* CsHoSe₃Zn (Cmcm): ML-r²SCAN+rVV10 C13 11 GPa